These calculated values have been blurred a little, so none is exact.

The approximate r2SCAN (VASP, relaxed) value of the dopant segregation energy referenced to the bulk for substitutional Se on Si site 14, coordinated by 5 Ti and 3 Si, on the film side of the interface between Si and amorphous Ti0.50Si0.50 (wide sample 5) is about -1.3 eV.
Based on approximate r2SCAN (VASP, relaxed), the dopant segregation energy referenced to the bulk for the C-doped a-Ni0.50Ge0.50/Ge contact (sample 1, dopant on Ge site 3 in the film, coordination 1 Ni + 3 Ge) is estimated at -0.7 eV.
The approximate r2SCAN meta-GGA functional places the energy required to form a vacancy for diffusion of the Ge_W-v_W complex in W at about 4.1 eV.
The short answer is that the approximate r2SCAN+rVV10 interface separation energy for Pnma PtSi(101) on P-4m2 AlInP2(112) [zincblende (110)] (remark: this method failed a lab check: work of separation) is 1.44 J m⁻².
The approximate HSE06 hybrid DFT E_rel (replacing Sb, GaSb atomic layer 3, ref. main interface site) for P substituting for Sb at the InAs/GaSb(001) heterointerface (incorporated dose: 1.33x10^14 at/cm2) is 0.1 eV.
The migration energy barrier E_m parallel to the (0 0 1) plane that approximate r2SCAN meta-GGA assigns to magnesium diffusing interstitially in bulk 2H-WSe2 (+2 charge state) is 1.3 eV.
Note on C on O's site next to F on O's site in HfO2 (Pca21): metastable E(+4/+3) - E_VBM with approximate r2SCAN meta-GGA is about 2.61 eV.
Turning to a cubic GeTe(100)/SnSe(010) [Cmcm] stack, the approximate r2SCAN+rVV10 with HSE06 band edges conduction band offset (GeTe relative to SnSe) amounts to 0.32 eV.
This section concerns substitutional Ga on Si site 10, coordinated by 5 Ti and 3 Si, on the film side of the interface between Si and amorphous Ti0.50Si0.50 (wide sample 6), whose dopant segregation energy referenced to the bulk in approximate HSE06 with spin–orbit coupling is -1.1 eV.
Approximate r2SCAN meta-GGA | Rh solute in W at 500 K | free energy of grain boundary segregation | about -1.6 eV
Evaluating the conduction band offset (BN relative to YCuS2) for a hexagonal BN(0001)/YCuS2(100) stack with approximate r2SCAN+rVV10 with HSE06 band edges gives 2.0 eV.
Based on approximate HSE06 hybrid DFT, the E_CBM - E(+1/0) for a defect pair of a titanium-on-aluminum substitution and a zirconium-on-aluminum substitution (TiAl–ZrAl) in corundum (Al2O3) is estimated at about 3.18 eV.
With approximate r2SCAN (Ansatz, on a learned potential's structure, grain ang: 15, mesh ang: 48, relaxed ang: 10), the GB segregation energy E_seg per defect for a Σ5(210) grain boundary in Ir with Si in hole 1 is about -1.51 eV.
